Task: estimate the ML-r2SCAN with HSE06 band edges result for the Mg_La defect in double perovskite La2ZnPtO6 (remark: further charges may be stable).
Answer: trap depth Ec − Et (0/-) 2.96 eV

Task: estimate the ML-HSE06 hybrid DFT result for the As_Se defect in Rh2Ge3Se3 [R-3] (remark: further charges may be stable).
Answer: trap depth Ec − Et (0/-) 1.02 eV

Task: estimate the ML-r2SCAN with HSE06 band edges result for the Ga_Sb defect in half-Heusler TbPtSb (remark: further charges may be stable; 4f levels left out).
Answer: trap depth Ec − Et (0/-) 0.74 eV

Task: estimate the ML-r2SCAN with HSE06 band edges result for the P_Se defect in Sn2SiSe4 [P21/m] (remark: further charges may be stable).
Answer: trap depth Ec − Et (0/-) 1.31 eV